crystal	symmetry	case	method	remark	transition level above valence band (+1/0) [eV]
Ca<sub>6</sub>Zr<sub>3</sub>Os<sub>2</sub>S<sub>12</sub>O<sub>8</sub>	Pmc2<sub>1</sub>	interstitial Zr	ML-DD-RSH-CAM	further charges may be stable	2.34